These calculated values have been blurred a little, so none is exact

α-quartz SiO2, Mg at a site normally held by Si immediately neighbouring B at a site normally held by Si
functional: approximate HSE06
remark: B_Si–Mg_Si(-3) may not be converged
binding energy of the complex formed via B_Si(-1) + Mg_Si(-2) → B_Si–Mg_Si(-3): -1.81 eV

monoclinic ZrO2 [P21/c], first-neighbour pair formed by Ge substituting for Zr and one Ge atom in place of a host Zr atom
functional: approximate HSE06
(+1/0) level measured from the valence band maximum: 0.88 eV

beta-Si3N4, P_Si-Si_N pair
functional: approximate HSE06
remark: some electrons of P_Si–Si_N(-4) may be the host's own; P_Si–Si_N(-4) may not be converged; P_Si–Si_N can rearrange into a lower defect; the host may rearrange around P_Si–Si_N(-4); some electrons of P_Si(-3) may be the host's own
energy released by the reaction P_Si(-3) + Si_N(-1) → P_Si–Si_N(-4): 2.47 eV

monoclinic HfO2 [P21/c], La on the Hf site next to Mg at a Hf site
functional: approximate HSE06
remark: the host may rearrange around La_Hf–Mg_Hf(+2); the host may rearrange around La_Hf–Mg_Hf(0)
transition level for +2/0 relative to the VBM: -0.04 eV

β-Ga2O3, nearest-neighbor pair of substitutional Zn on the Ga sublattice and a Ca atom occupying a Ga site
functional: approximate HSE06
defect-pair binding energy for Ca_Ga(-1) + Zn_Ga(0) → Ca_Ga–Zn_Ga(-1): -0.32 eV

diamond-cubic Ge, Si on Ge's site next to interstitial H
functional: approximate HSE06
binding energy of the complex formed via Si_Ge(0) + H_i(+1) → Si_Ge–H_i(+1): -0.24 eV

sapphire (Al2O3), vacancy on the Al sublattice directly beside substitutional N on the O site
functional: approximate HSE06
remark: N_O–v_Al can rearrange into a lower defect
thermodynamic charge transition level (-1/-3) from the valence band: 3.2 eV

zinc-blende InP, nearest-neighbor pair of substitutional Zn on the In sublattice and a P atom occupying an In site
functional: approximate HSE06
transition level above valence band (0/-1): 0.85 eV

2H-WS2 [P63/mmc], first-neighbour pair formed by N at a site normally held by S and the V_W defect
functional: approximate HSE06
binding energy of the -1 complex: -0.05 eV

zinc-blende GaAs [F-43m], Si substituting for Ga beside Si substituting for Ga
functional: approximate HSE06
remark: at or just beyond a band edge in HSE06
+2/+1 level, VBM-referenced: 1.54 eV

orthorhombic Si2N2O, one C atom in place of a host N atom next to the N_O substitutional defect
functional: approximate HSE06
thermodynamic charge transition level (+1/0) from the valence band: 0.74 eV

wurtzite GaN, nearest-neighbor pair of a nitrogen interstitial and aluminum in place of one gallium atom
functional: approximate HSE06
binding energy (positive if they attract) (Al_Ga(0) + N_i(+3) → Al_Ga–N_i(+3)): -0.26 eV

CdTe [F-43m], Mg_Cd–V_Cd complex in charge state -2, zinc-blende
functional: approximate r2SCAN
migration barrier (in all three dimensions): 1.11 eV

diamond cubic Si [Fd-3m], B_Si-C_i pair
functional: approximate HSE06
energy gain upon B_Si(-1) + C_i(+1) + h⁺ → B_Si–C_i(+1): 2.13 eV

wurtzite AlN [P63mc], nearest-neighbor pair of a Sc atom occupying an Al site and Be in place of one Al atom
functional: approximate HSE06
association energy for Be_Al(0) + Sc_Al(0) → Be_Al–Sc_Al(0): -0.04 eV

diamond, beryllium at a carbon site beside arsenic replacing a carbon atom
functional: approximate HSE06
binding energy (positive if they attract) (Fermi level at mid-gap): 2.6 eV